# Values estimated by a neural network for possibly hypothetical materials

With an ML model of an optimally tuned hybrid with spin-orbit coupling, we obtain for orthorhombic K2SnO2 (potassium tin oxide) (Cmc21, #36) a predicted Eg of 3.71 eV.
Calculations on rhombohedral KRb3Sm4O8 (potassium rubidium samarium oxide) (R-3m, #166) with ML-HSE06 (remark: 4f levels left out) yield a predicted Eg of 4.92 eV.
Calculations on rhombohedral AlBe6Br12Cl3 (R3m, #160) with ML-HSE06 yield a predicted Eg of 5.33 eV.
Calculations on tetragonal Ti2TlH4 (titanium thallium hydride) (I4/mcm, #140) with ML-HSE06 with spin-orbit coupling yield a predicted Eg of 0.00 eV.
With ML-HSE06, we obtain for monoclinic Tl2CaBr4 (thallium calcium bromide) (P21/m, #11) a predicted Eg of 4.12 eV.
Calculations on fergusonite NbO4Sm with ML-GW (G0W0 from r2SCAN) (remark: 4f levels left out) yield a predicted Eg of 5.80 eV.
Calculations on GaNaO6Si2 clinopyroxene with ML-HSE06 yield a predicted Eg of 6.48 eV.
Calculations on K2ScSbS4 (R-3m) with ML-DD-RSH-CAM with spin-orbit coupling yield a predicted Eg of 1.93 eV.
With ML-HSE06, we obtain for monoclinic CdCu2PbS3Se (Cm, #8) a predicted Eg of 0.47 eV.
With ML-HSE06, we obtain for CaSr4F12 (Im-3m) a predicted Eg of 0.00 eV.
With ML-HSE06, we obtain for monoclinic As4Ba5Ca5O2Se2 (P21/m, #11) a predicted Eg of 1.58 eV.
With ML-HSE06, we obtain for monoclinic Gd2Zr2O7 (gadolinium zirconium oxide) (C2/m, #12) a predicted Eg of 5.78 eV.
With ML-HSE06, we obtain for YFe2SiO6 (P1) a predicted Eg of 1.98 eV.
With ML-HSE06, we obtain for monoclinic C16H12N2 (P21/c, #14) a predicted Eg of 3.44 eV.
With ML-HSE06+D3, we obtain for monoclinic S5Sb2 (C2/c, #15) a predicted Eg of 1.82 eV.
With ML-HSE06, we obtain for monoclinic Li19Mg19Cu20Te20 (lithium magnesium copper telluride) (Pm, #6) a predicted Eg of 0.00 eV.
Calculations on Ca2Si2As4PtS14 (P-1) with ML-HSE06 yield a predicted Eg of 2.34 eV.
Calculations on rhombohedral Y4C3 (yttrium carbide) (R-3m, #166) with ML-HSE06 yield a predicted Eg of 0.71 eV.
Calculations on monoclinic La2O9Rb2SrTh2 (P2/m, #10) with ML-HSE06 yield a predicted Eg of 4.63 eV.
Calculations on trigonal CdCl2PtS2 (P-3m1, #164) with ML-HSE06 yield a predicted Eg of 2.37 eV.
With ML-HSE06, we obtain for TlMgZnHf2P5 (Cc) a predicted Eg of 0.52 eV.
With ML-HSE06, we obtain for rhombohedral BaCl9KLi3Np (R3, #146) a predicted Eg of 3.96 eV.
Calculations on monoclinic Ag2CdS3SiTe (Cm, #8) with ML-HSE06 yield a predicted Eg of 1.52 eV.
With ML-GW (G0W0 from r2SCAN), we obtain for monoclinic Al4B6C9Sr3 (P21/c, #14) a predicted Eg of 1.55 eV.
Calculations on tetragonal LaNi6Si2 (lanthanum nickel silicide) (P4/mmm, #123) with ML-HSE06 yield a predicted Eg of 0.00 eV.
Calculations on MnNb6Ga3As5 (P321) with ML-HSE06 yield a predicted Eg of 0.00 eV.
With ML-HSE06, we obtain for orthorhombic Ca-Mg-In compound CaMg5In2 (Immm, #71) a predicted Eg of 0.00 eV.
With ML-GW (G0W0 from r2SCAN), we obtain for K3Mn2H2F5 (Immm) a predicted Eg of 5.59 eV.
Calculations on rhombohedral CaIn2P2Te (R3m, #160) with ML-HSE06 yield a predicted Eg of 1.05 eV.
With ML-HSE06, we obtain for tetragonal Ni-Zn-Pb compound Ni5Zn2Pb (I4/mmm, #139) a predicted Eg of 0.00 eV.
With ML-HSEsol, we obtain for orthorhombic Be16STe31Zn16 (Imm2, #44) a predicted Eg of 2.50 eV.
Calculations on triclinic Mg3O8V2 (P-1, #2) with ML-HSE06 yield a predicted Eg of 4.82 eV.